| crystal | functional | interface dipole [eV] |
|---|---|---|
| hexagonal NbN(101̄0)/Cu₂WS₄(001) | ML-r2SCAN+rVV10 | 0.25 |
| hexagonal NbN(101̄0)/WSe₂(0001) | ML-r2SCAN+rVV10 | 0.44 |
| Fd-3m Si(110) on Pmc21 LaInN2(100) [wurtzite (11-20)] | ML-r2SCAN+rVV10 | 2.07 |
| ScAlN₂(100) [wurtzite (11-20)]/Sb₂S₃(101) | ML-r2SCAN+rVV10 | -1.69 |
| BaNiF₆(101̄0)/orthorhombic BiVO₄(010) | ML-r2SCAN+rVV10 | 0.08 |
| ilmenite-type CaSnO₃(0001)/hexagonal Si₃N₄(101̄0) | ML-r2SCAN+rVV10 | -4.00 |
| Cr₂AlC(0001)/TiO₂(110) [P4₂/mnm] | ML-r2SCAN+rVV10 | -0.41 |
| NdSb(100)/Rb₂O(110) | ML-r2SCAN+rVV10 | 3.03 |
| Fm-3m CaF2(111) on P31c Ge3N4(10-10) | ML-r2SCAN+rVV10 | -0.83 |
| Ca₂ZnN₂(001)/Cu₂CdGeTe₄(110) | ML-r2SCAN+rVV10 | -2.64 |
| P42/nmc ZrO2(001) on Cmc21 Al4CO4(110) | ML-r2SCAN+rVV10 | -0.07 |
| Fm-3m BaSe(100) on Fm-3m Cs2TeBr6(100) | ML-r2SCAN+rVV10 | 0.32 |
| LiCl(100)/InS(010), coincidence cell 2 | ML-r2SCAN+rVV10 | -1.05 |
| SiC(110) [F4̄3m]/BaSe₃(001), coincidence cell 2 | ML-r2SCAN+rVV10 | -0.10 |
| ZnGeN₂(010)/InGaP₂(100) [zincblende (110)] | ML-r2SCAN+rVV10 | 0.10 |
| Mo₃Si(111)/AgCd₂GaS₄(010) | ML-r2SCAN+rVV10 | -0.92 |
| TaN(101̄0) [P6̄2m]/K₂PtS₂(011) | ML-r2SCAN+rVV10 | 2.24 |
| Sr₂ZnN₂(001)/AlInP₂(100) [zincblende (110)] | ML-r2SCAN+rVV10 | -2.83 |
| TiAl₃(112)/RuAl₂(111) | ML-r2SCAN+rVV10 | 0.00 |
| TbMg(110)/GeS(001), coincidence cell 3 | ML-r2SCAN+rVV10 | -0.51 |
| Fm-3m CaSe(100) on R-3m Sr3P2O8(01-15), fit 2 | ML-r2SCAN+rVV10 | 0.38 |
| Cs₂O(101̄4)/Sm₂O₂Se(011̄1) | ML-r2SCAN+rVV10 | -2.53 |
| K₂O(111)/Nb₂Se₉(001) | ML-r2SCAN+rVV10 | -2.84 |
| hexagonal GaN(101̄0)/Xe(111) | ML-r2SCAN+rVV10 | 0.52 |
| LiI(100)/CsF(110) | ML-r2SCAN+rVV10 | 1.75 |
| TaO₂(100)/BaHI(001) | ML-r2SCAN+rVV10 | 0.21 |
| BaSnF₆(101̄0)/RbTmO₂(101̄4) | ML-r2SCAN+rVV10 | 1.22 |
| P42/mnm MoO2(100) on P-3m1 Ba3MgNb2O9(01-11) | ML-r2SCAN+rVV10 | 1.84 |
| ErAs(100)/Sr₂TiO₄(001) | ML-r2SCAN+rVV10 | 2.44 |
| tetragonal GeO₂(100)/BaO(100), coincidence cell 2 | ML-r2SCAN+rVV10 | 2.08 |
| orthorhombic SrZrO₃(010)/CaP(101̄0) | ML-r2SCAN+rVV10 | -0.46 |
| Ir₃Si₄(100)/hexagonal MoTe₂(0001) | ML-r2SCAN+rVV10 | 0.42 |